Machine-learning estimates, not calculations

ML-HSE06 predicts that an Ag_Hf-F_O pair in ferroelectric orthorhombic hafnium(IV) oxide has a binding energy (EF at the CBM, > 0 is attractive) of 0.76 eV.

ML-HSE06 gives a Fe_Ga-P_Ga pair in gallium mononitride (GaN) (remark: shallow levels aren't counted) a (2+/+) CTL above the VBM of 1.64 eV.